## BaSr2Pt6 (P6/mmm)
ML-DFT-r2SCAN results
interband part of Im ε(ω) at a photon energy of 1 eV: 14.9

## Tb3Pt2Cd3 (P-62m)
ML-DFT-r2SCAN results
cell volume per atom: 23.1 Å³ per atom

## LiZrNiIn (F-43m)
ML-DFT-r2SCAN results
Fröhlich electron-phonon coupling parameter for holes: 0.291

## InGa5Sn4 (P4/mmm)
ML-DFT-r2SCAN results
interband part of Im ε(ω) at a photon energy of 1.5 eV: 31.9

## LaHf6Sc18Al3InSn3 (Cmcm)
ML-DFT-r2SCAN results
E: 110 GPa

## In5Pt4Si (P2_1/c)
ML-DFT-r2SCAN results
E: 99 GPa

## Sr2Ag4Ga3Al (P-4m2)
ML-DFT-r2SCAN results
product of resistivity and mean free path: 12.8 ×10⁻¹⁶ Ω m²

## Be2GeSiAs4 (P2_1), Al_{i}
ML-r2SCAN+rVV10, against HSE06's band edges results
depth of the defect's deepest level from the nearer band edge: 0.404 eV